Estimated by a model fitted to DFT

Calculations on the YGe(001) [Cmcm]/zirconium trialuminide (001) [I4/mmm] interface with ML-estimated r2SCAN+rVV10 yield a work of interfacial separation of 1.85 J/m2.